Output of a DFT surrogate for known or invented materials (not first-principles results)

According to ML-HSE06 + spin-orbit coupling, the In₀.₃₁₂₅Al₀.₆₈₇₅As₀.₃₁₂₅P₀.₆₈₇₅/In₀.₃₁₂₅Ga₀.₆₈₇₅As₀.₆₂₅Sb₀.₃₇₅ heterojunction grown on GaSb(110) (remark: this method failed a lab check) has a CBM of In₀.₃₁₂₅Ga₀.₆₈₇₅As₀.₆₂₅Sb₀.₃₇₅ relative to In₀.₃₁₂₅Al₀.₆₈₇₅As₀.₃₁₂₅P₀.₆₈₇₅ of -0.4 eV.
At the ML-HSE06 + spin-orbit coupling level, the AlP/Ga₀.₇₅Al₀.₂₅P heterojunction grown on InP(001) (remark: this method failed a lab check) shows a CBM of Al₀.₂₅Ga₀.₇₅P relative to AlP of 0.1 eV.
At the ML-HSE06 + spin-orbit coupling level, the Al₀.₉₃₇₅In₀.₀₆₂₅P/Al₀.₁₈₇₅Ga₀.₈₁₂₅As₀.₃₇₅P₀.₆₂₅ heterojunction grown on InP(001) (remark: this method failed a lab check) shows a CBM of Al₀.₁₈₇₅Ga₀.₈₁₂₅As₀.₃₇₅P₀.₆₂₅ relative to In₀.₀₆₂₅Al₀.₉₃₇₅P of 0.2 eV.
At the ML-HSE06 + spin-orbit coupling level, the In₀.₁₂₅Ga₀.₈₇₅As₀.₂₅Sb₀.₇₅/InAs heterojunction grown on InAs(001) (remark: this method failed a lab check) shows a CBM of InAs relative to In₀.₁₂₅Ga₀.₈₇₅As₀.₂₅Sb₀.₇₅ of -0.6 eV.
According to ML-HSE06 + spin-orbit coupling, the Al₀.₈₁₂₅In₀.₁₈₇₅Sb/InSb heterojunction grown on InP(001) (remark: this method failed a lab check) has a CBM of InSb relative to In₀.₁₈₇₅Al₀.₈₁₂₅Sb of -0.5 eV.
According to ML-HSE06 + spin-orbit coupling, the ZnTe₀.₇₅Se₀.₂₅/Cd₀.₉₃₇₅Hg₀.₀₆₂₅Se heterojunction grown on ZnTe(110) (remark: this method failed a lab check) has a CBM of Hg₀.₀₆₂₅Cd₀.₉₃₇₅Se relative to ZnSe₀.₂₅Te₀.₇₅ of -1.0 eV.
At the ML-HSE06 + spin-orbit coupling level, GaAs/In0.125Al0.875P0.6875Sb0.3125 on GaAs(001) (remark: this method failed a lab check) shows a CBM of In₀.₁₂₅Al₀.₈₇₅P₀.₆₈₇₅Sb₀.₃₁₂₅ relative to GaAs of 0.0 eV.
At the ML-HSE06 + spin-orbit coupling level, the Ge₀.₂₅Si₀.₇₅/Si₀.₀₆₂₅Ge₀.₈₄₃₇₅Sn₀.₀₉₃₇₅ heterojunction grown on Si(110) (remark: this method failed a lab check) shows a CBM of Si₀.₀₆₂₅Ge₀.₈₄₃₇₅Sn₀.₀₉₃₇₅ relative to Si₀.₇₅Ge₀.₂₅ of -0.1 eV.
At the ML-HSE06 + spin-orbit coupling level, the Ga₀.₅In₀.₅As/AlSb heterojunction grown on GaSb(001) (remark: this method failed a lab check) shows a CBM of AlSb relative to In₀.₅Ga₀.₅As of 1.3 eV.
At the ML-HSE06 + spin-orbit coupling level, the GaP₀.₁₂₅As₀.₈₇₅/Al₀.₉₃₇₅In₀.₀₆₂₅Sb heterojunction grown on GaAs(110) (remark: this method failed a lab check) shows a CBM of In₀.₀₆₂₅Al₀.₉₃₇₅Sb relative to GaAs₀.₈₇₅P₀.₁₂₅ of -0.2 eV.
According to ML-HSE06 + spin-orbit coupling, the In₀.₃₇₅Ga₀.₆₂₅As₀.₆₂₅P₀.₃₇₅/Al₀.₅₆₂₅In₀.₄₃₇₅As heterojunction grown on In₀.₂₅Ga₀.₇₅As(001) (remark: this method failed a lab check) has a CBM of In₀.₄₃₇₅Al₀.₅₆₂₅As relative to In₀.₃₇₅Ga₀.₆₂₅As₀.₆₂₅P₀.₃₇₅ of 0.4 eV.
At the ML-HSE06 + spin-orbit coupling level, GaAs0.1875P0.8125/Al0.25Ga0.75As0.8125P0.1875 on AlAs0.8125Sb0.1875(001) (remark: this method failed a lab check) shows a CBM of Al₀.₂₅Ga₀.₇₅As₀.₈₁₂₅P₀.₁₈₇₅ relative to GaAs₀.₁₈₇₅P₀.₈₁₂₅ of 0.2 eV.
According to ML-HSE06 + spin-orbit coupling, the GaSb/Al₀.₉₃₇₅In₀.₀₆₂₅Sb heterojunction grown on In₀.₆₂₅Al₀.₃₇₅As(001) (remark: this method failed a lab check) has a CBM of In₀.₀₆₂₅Al₀.₉₃₇₅Sb relative to GaSb of 0.0 eV.
At the ML-HSE06 + spin-orbit coupling level, the InP/In₀.₁₈₇₅Al₀.₀₆₂₅Ga₀.₇₅As heterojunction grown on GaAs(001) (remark: this method failed a lab check) shows a CBM of In₀.₁₈₇₅Al₀.₀₆₂₅Ga₀.₇₅As relative to InP of 0.0 eV.
According to ML-HSE06 + spin-orbit coupling, In0.875Al0.125As/AlP0.125Sb0.875 on AlAs0.375Sb0.625(001) (remark: this method failed a lab check) has a CBM of AlP₀.₁₂₅Sb₀.₈₇₅ relative to In₀.₈₇₅Al₀.₁₂₅As of 1.0 eV.
At the ML-HSE06 + spin-orbit coupling level, GaAs0.5Sb0.5/Al0.4375Ga0.5625As on ZnSe(001) (remark: this method failed a lab check) shows a CBM of Al₀.₄₃₇₅Ga₀.₅₆₂₅As relative to GaAs₀.₅Sb₀.₅ of 0.2 eV.
At the ML-HSE06 + spin-orbit coupling level, In0.5Ga0.5As/Al0.5Ga0.5As0.8125Sb0.1875 on InP(001) (remark: this method failed a lab check) shows a CBM of Al₀.₅Ga₀.₅As₀.₈₁₂₅Sb₀.₁₈₇₅ relative to In₀.₅Ga₀.₅As of 0.7 eV.
At the ML-HSE06 + spin-orbit coupling level, the Ga₀.₅₆₂₅In₀.₄₃₇₅P/ZnTe₀.₃₇₅S₀.₆₂₅ heterojunction grown on GaAs(110) (remark: this method failed a lab check) shows a CBM of ZnS₀.₆₂₅Te₀.₃₇₅ relative to In₀.₄₃₇₅Ga₀.₅₆₂₅P of 0.0 eV.
According to ML-HSE06 + spin-orbit coupling, In0.25Ga0.75As0.3125Sb0.6875/In0.375Al0.3125Ga0.3125As on GaSb(001) (remark: this method failed a lab check) has a CBM of In₀.₃₇₅Al₀.₃₁₂₅Ga₀.₃₁₂₅As relative to In₀.₂₅Ga₀.₇₅As₀.₃₁₂₅Sb₀.₆₈₇₅ of -0.1 eV.
At the ML-HSE06 + spin-orbit coupling level, the Al₀.₂₅In₀.₇₅P/In₀.₂₅Al₀.₇₅As₀.₃₁₂₅P₀.₆₈₇₅ heterojunction grown on GaAs(110) (remark: this method failed a lab check) shows a CBM of In₀.₂₅Al₀.₇₅As₀.₃₁₂₅P₀.₆₈₇₅ relative to In₀.₇₅Al₀.₂₅P of -0.1 eV.
At the ML-HSE06 + spin-orbit coupling level, In0.125Al0.875N/In0.3125Al0.6875N on Al0.1875Ga0.8125N(10−10) (remark: this method failed a lab check) shows a CBM of In₀.₃₁₂₅Al₀.₆₈₇₅N relative to In₀.₁₂₅Al₀.₈₇₅N of -0.7 eV.
At the ML-HSE06 + spin-orbit coupling level, the AlSb₀.₆₂₅As₀.₃₇₅/In₀.₅₆₂₅Al₀.₁₈₇₅Ga₀.₂₅As heterojunction grown on Si₀.₈₇₅Sn₀.₁₂₅(001) (remark: this method failed a lab check) shows a CBM of In₀.₅₆₂₅Al₀.₁₈₇₅Ga₀.₂₅As relative to AlAs₀.₃₇₅Sb₀.₆₂₅ of -0.4 eV.
At the ML-HSE06 + spin-orbit coupling level, the In₀.₀₆₂₅Ga₀.₉₃₇₅As₀.₆₂₅P₀.₃₇₅/In₀.₅Al₀.₃₁₂₅Ga₀.₁₈₇₅P heterojunction grown on Al₀.₀₆₂₅Ga₀.₉₃₇₅Sb(001) (remark: this method failed a lab check) shows a CBM of In₀.₅Al₀.₃₁₂₅Ga₀.₁₈₇₅P relative to In₀.₀₆₂₅Ga₀.₉₃₇₅As₀.₆₂₅P₀.₃₇₅ of 0.5 eV.
At the ML-HSE06 + spin-orbit coupling level, the Zn₀.₈₁₂₅Cd₀.₁₈₇₅S₀.₁₈₇₅Se₀.₈₁₂₅/Al₀.₃₁₂₅Ga₀.₆₈₇₅As₀.₅₆₂₅Sb₀.₄₃₇₅ heterojunction grown on GaAs(001) (remark: this method failed a lab check) shows a CBM of Al₀.₃₁₂₅Ga₀.₆₈₇₅As₀.₅₆₂₅Sb₀.₄₃₇₅ relative to Zn₀.₈₁₂₅Cd₀.₁₈₇₅S₀.₁₈₇₅Se₀.₈₁₂₅ of 0.4 eV.